Surrogate-model predictions

Task: estimate the ML-hybrid DFT (HSE06) result for a Zn–Cd defect pair (Zn(Ga)–Cd(Ga)) in beta-Ga2O3.
Answer: pair binding energy for Cd(Ga)⁻ + Zn(Ga)⁰ -> (Cd(Ga)–Zn(Ga))⁻ (isolated defects minus complex) 0.23 eV

Task: estimate the estimated hybrid DFT (HSE06) result for a Co–Ti defect pair (Co(i)–Ti(Zr)) in monoclinic ZrO2 [P21/c] (remark: shallow levels aren't counted).
Answer: E(0/-) - E_VBM 4.14 eV

Q: What does ML-DFT (r2SCAN) give for As migration by the interstitial mechanism in SiC [P63mc] (4H, charge -1)?
A: The migration barrier is 1.69 eV.

Task: estimate the ML-hybrid DFT (HSE06) result for a Br–B defect pair (Br(O)–B(Si)) in HfSiO4 [I41/amd].
Answer: pair binding energy for B(Si)⁺ + Br(O)²⁺ -> (B(Si)–Br(O))³⁺ (isolated defects minus complex) 1.59 eV

Task: estimate the ML-hybrid DFT (HSE06) result for Cl on C's site next to a vacancy of C in C [Fd-3m] (remark: shallow levels aren't counted).
Answer: E(+/0) - E_VBM 2.67 eV

Q: What does ML-predicted hybrid DFT (HSE06) give for Ge on Ga's site next to Te on As's site in CuAu-I ordered InGaAs2 [P-4m2] (an ordered alloy)?
A: The pair binding energy for Ge(Ga)⁺ + Te(As)⁺ -> (Ge(Ga)–Te(As))²⁺ (isolated defects minus complex) is -0.47 eV.

Q: What does ML-hybrid DFT (HSE06) give for a F–Ba defect pair (F(O)–Ba(Si)) in sinoite (Si2N2O) (remark: shallow levels aren't counted)?
A: The E(+/0) - E_VBM is 1.35 eV.

Task: estimate the ML-hybrid DFT (HSE06) result for Cl on O's site next to S on O's site in wurtzite BeO [P63mc].
Answer: pair binding energy for Cl(O)⁺ + S(O)⁰ -> (Cl(O)–S(O))⁺ (isolated defects minus complex) 0.21 eV